Machine-learning estimates, not calculations

P63/mmc Nb2AlC(0001) on Fm-3m ScAs(100); surrogate r2SCAN+rVV10; work of separation 3.22 J/m²